Properties predicted by machine learning for real and hypothetical materials (not simulated directly).

compound, space group, method, remark, result
ZnSe0.875Te0.125/In0.8125Al0.1875P heterojunction (substrate: InP(110)), -, ML-HSE06+SOC, this method failed a lab check, electron barrier from the first layer into the second 0.05 eV
YZr5Si5O24As, C222, ML-r²SCAN, -, estimated band gap 4.53 eV
FeMn2As2Te4, P2_1/c, ML-r2SCAN+rVV10, -, formation energy -0.24 eV per atom
a-Sn25.3Zr6.1La2.4O66.3, -, ML-r2SCAN+rVV10, a learned potential made the glass, formation energy -2.22 eV/atom